{"formula": "melt-quenched amorphous Sc₀.₃₇B₀.₁₃Se₀.₅", "xc": "ML-r2SCAN+rVV10", "remark": "a learned potential made the glass", "elastic modulus [GPa]": 56}
{"formula": "tetragonal SmTc₂Ge₂", "sg": "No. 139", "xc": "ML-r2SCAN meta-GGA", "rigidity modulus [GPa]": 47.0}